LaHf2Al2 (I4/mmm)
functional: ML-r2SCAN
interband imaginary permittivity ε″ at 0.5 eV: 39.9

La4Ga2C (I4/mmm)
functional: ML-r2SCAN
interband imaginary permittivity ε″ at 0.5 eV: 35.0

Fe6AuAl (P-6m2)
functional: ML-r2SCAN
interband imaginary permittivity ε″ at 0.5 eV: 74

Mg2ScV3B12 (I4mm)
functional: ML-r2SCAN
interband imaginary permittivity ε″ at 0.5 eV: 38.0